Machine-learning estimates, not calculations

- zinc-blende SiC, complex of an O_Si substitution and Pt in place of one Si atom: ML-predicted HSE06 binding energy (positive if they attract) (O_Si(+1) + Pt_Si(-1) → O_Si–Pt_Si(0)) 1.51 eV